Surrogate-model predictions

Calculations on the hexagonal CdSe(11-20)/tetragonal Ba2OTe(001) interface with ML-estimated r²SCAN+rVV10 yield a work of separation (WoS) of 0.52 J/m2.
With ML-estimated r²SCAN+rVV10, we obtain for the monoclinic NbSb2(001)/tetragonal Ti3Ge(101) interface a work of separation (WoS) of 3.35 J/m2.
With ML-estimated r²SCAN+rVV10, we obtain for the hexagonal WN(10-10)/orthorhombic PdSi(011) interface a work of separation (WoS) of 1.33 J/m2.
With ML-estimated r²SCAN+rVV10, we obtain for the cubic SrF2(110)/orthorhombic CoAsS(120) interface a work of separation (WoS) of 0.45 J/m2.
With ML-estimated r²SCAN+rVV10, we obtain for the body-centered cubic W(110)/cubic ZnS(100) interface (remark: this method failed a lab check: work of separation) a work of separation (WoS) of 2.44 J/m2.
With ML-estimated r²SCAN+rVV10, we obtain for the orthorhombic SrSn(010)/TiO2(110) (P42/mnm) interface (remark: this method failed a lab check: work of separation) a work of separation (WoS) of 1.14 J/m2.
Calculations on the cubic AuZn(110)/bcc Cs(110) interface with ML-estimated r²SCAN+rVV10 yield a work of separation (WoS) of 0.96 J/m2.
Calculations on P3121 BiPO4(0001) on P63/mmc LaSeF(0001) with ML-estimated r²SCAN+rVV10 yield a work of separation (WoS) of 1.36 J/m2.